Rough figures, taken from calculations and perturbed at random.

Estimated diffusional activation energy for diffusion of the Si$_{Nb}$-Va$_{Nb}$ complex in niobium metal (Nb) (approximate r2SCAN): 3.5 eV.
When the H-vacancy pair (H$_{i}$–Va$_{O}$) in monoclinic hafnium dioxide (remark: the atom fills the vacancy) is treated with approximate HSE06, the pairing energy for neutral pair from neutral constituents (positive = bound) is 2.62 eV.
When Ge interstitial migration in gallium(III) arsenide (GaAs) (charge state +2) is treated with approximate r2SCAN, the E$_{mig}$ for 3D diffusion is about 1.19 eV.
As for KNb0.25Sb0.75O3/Y0.5Bi0.5ScO3 on KNb0.25Sb0.75O3(001), the VBO (KNb$_{0.25}$Sb$_{0.75}$O$_{3}$ − Y$_{0.5}$Bi$_{0.5}$ScO$_{3}$) with approximate dielectric-dependent hybrid + SOC comes out at about -1.6 eV.
The entry for the Mg-As pair (Mg$_{Ga}$–As$_{Ga}$) in gallium(III) arsenide (GaAs) records the approximate HSE06 pairing energy for neutral pair from neutral constituents (positive = bound) as 1.13 eV.
The migration energy barrier along the [0 0 1] direction obtained with approximate HSE06 for W interstitial migration in tetragonal germanium oxide (GeO$_{2}$) (P4$_{2}$/mnm, rutile, charge state +6) (remark: r2SCAN's barrier changed by -0.87 eV from the smaller supercell to the larger, so it may not be converged in the cell's size; In r2SCAN a form with the displaced host atom further from the guest, or the host further rearranged, lies up to 0.9 eV below the lowest compact form) is about 2.10 eV.
The table lists the approximate r2SCAN+rVV10 with HSE06 band edges VBO (ZnPS$_{3}$ − WS$_{2}$) for WS2 on ZnPS3 (remark: this method failed a lab check: barrier for holes) as -0.61 eV.
The approximate r2SCAN result for the VBO (In$_{0.5}$Al$_{0.5}$As − InP) of the interface of In0.5Al0.5As on InP(001) is about 0.19 eV.
The approximate r2SCAN+rVV10 with HSE06 band edges result for the VBO (ZrSe$_{2}$ − MoS$_{2}$) of 1L-MoS$_{2}$/1L-ZrSe$_{2}$ (remark: this method failed a lab check: barrier for holes) is 0.42 eV.
Going by approximate r2SCAN with HSE06 band edges, the E$_{F}$ − E$_{v}$ at the interface for Y$_{2}$C on a 3C-SiC(100) substrate (remark: this method failed its lab check) should be about 1.77 eV.
Estimated work of separation (WoS) for hexagonal Ru(10-11)/β-BaB$_{2}$O$_{4}$(11-20) (remark: this method failed a lab check: work of separation) (approximate r2SCAN+rVV10): 0.4 J/m².
When the Zr-N pair (Zr$_{Sc}$–N$_{O}$) in C-type scandium(III) oxide is treated with approximate HSE06, the E$_{c}$ − ε(-2/0) is 0.07 eV.
With exchange and correlation described by approximate HSE06, the pairing energy for (Cl$_{O}$-Va$_{O}$)$^{×}$ formed from Cl$_{O}^{×}$ + Va$_{O}^{×}$ (positive = bound) for the vacancy-Cl pair (Va$_{O}$–Cl$_{O}$) in monoclinic zirconium oxide is 0.07 eV.
With the approximate r2SCAN+rVV10 with HSE06 band edges functional, the CBO (ZnPdF$_{6}$ − Si) for cubic Si(111) with a rhombohedral ZnPdF$_{6}$(0001) overlayer works out to 0.58 eV.
For the segregation energy from bulk Si$_{0.75}$Ge$_{0.25}$ of the Cu interstitial at the interface between Si$_{0.75}$Ge$_{0.25}$ and the Si(001) substrate (0.84×10¹⁴ atoms/cm²) (remark: the alloy is an ordered stand-in), approximate r2SCAN yields 0.0 eV.
The predicted migration energy barrier along the [0 0 1] direction for B interstitial migration in tetragonal hafnium orthosilicate (HfSiO$_{4}$) (I4$_{1}$/amd, zircon-type, charge state +3), using approximate HSE06, is 0.4 eV.
Property: VBO (MoSTe − PtS$_{2}$); system: PtS2 on MoSTe (remark: this method failed a lab check: barrier for holes); approximate r2SCAN+rVV10 with HSE06 band edges value: about 1.8 eV.
Q: What is the approximate HSE06 pairing energy for E$_{F}$ at the VBM (positive = bound) for In on Si's site next to Se on Si's site in diamond cubic Si (Fd-3m)? A: 1.30 eV.
